ML estimates (not calculations).

calcium polonide (CaPo) [#225] / ML-r²SCAN / modulus of elasticity in shear 23.1 GPa
C3H7O8Mo [#2] / ML-r²SCAN+rVV10 / modulus of elasticity in shear 12.1 GPa
NbNd2NaO6 [#4] / ML-r²SCAN+U / modulus of elasticity in shear 58 GPa
Ce2Tl3P6Os4Rh6 [I4mm] / ML-PBEsol / modulus of elasticity in shear 55 GPa
GaNiCa [#194] / ML-r²SCAN / modulus of elasticity in shear 23.6 GPa
ScMg2Se3 [#12] / ML-r²SCAN / modulus of elasticity in shear 43.9 GPa
Ti2Y3Gd3Te2S2 [#58] / ML-r²SCAN / modulus of elasticity in shear 43.0 GPa
Ba3Nb3O8 [P-1] / ML-r²SCAN / modulus of elasticity in shear 79 GPa
Mo2VScB4 [#38] / ML-r²SCAN / modulus of elasticity in shear 204 GPa
caesium selenocyanate (CsSeCN) [#62] / ML-r²SCAN+rVV10 / modulus of elasticity in shear 5.9 GPa
InCo6Ge [#123] / ML-r²SCAN / modulus of elasticity in shear 70 GPa
Ni2SrP2 [#123] / ML-r²SCAN / modulus of elasticity in shear 44.2 GPa
LuAg2Se3 [#11] / ML-r²SCAN+rVV10 / modulus of elasticity in shear 13.8 GPa
TaTi7Mg3Na3N14 [#146] / ML-PBEsol / modulus of elasticity in shear 125 GPa
CaZnSiAl2 [#107] / ML-r²SCAN / modulus of elasticity in shear 45.1 GPa
calcium iodate (Ca(IO3)2) [#143] / ML-r²SCAN+rVV10 / modulus of elasticity in shear 18.8 GPa
Sn2GeIr3O12 [#10] / ML-r²SCAN+U / modulus of elasticity in shear 108 GPa
TiGaLiGeTe6 [#8] / ML-r²SCAN / modulus of elasticity in shear 12.3 GPa
Y3Ni [P63/mmc] / ML-r²SCAN / modulus of elasticity in shear 19.6 GPa
Hf6Ca3CN2 [#166] / ML-r²SCAN / modulus of elasticity in shear 46.1 GPa
Ta2Ba3O8 [#148] / ML-r²SCAN / modulus of elasticity in shear 23.1 GPa
Ta3CaAsO11 [#182] / ML-r²SCAN / modulus of elasticity in shear 69 GPa
Ba2KNaWSeS4 [P21/m] / ML-PBEsol / modulus of elasticity in shear 11.3 GPa
Rh3Pt6C [P-3m1] / ML-r²SCAN / modulus of elasticity in shear 67 GPa
Zr2MnAl6Cu5H4Au4 [Amm2] / ML-r²SCAN / modulus of elasticity in shear 56 GPa
CoLa3 [#62] / ML-r²SCAN / modulus of elasticity in shear 12.4 GPa
NaLi8NO3 [Pm-3m] / ML-r²SCAN / modulus of elasticity in shear 60 GPa
Sc8Ti4SiGe2Ru6Rh3 [#166] / ML-r²SCAN / modulus of elasticity in shear 75 GPa
AlCrLi2Te4 [#166] / ML-r²SCAN+rVV10 / modulus of elasticity in shear 27.3 GPa
Mg2MnAl2Fe [P-3] / ML-r²SCAN / modulus of elasticity in shear 44.6 GPa
Ti2ZrBa3O9 [#164] / ML-LDA / modulus of elasticity in shear 111 GPa
Fe7Ti [#139] / ML-r²SCAN / modulus of elasticity in shear 70 GPa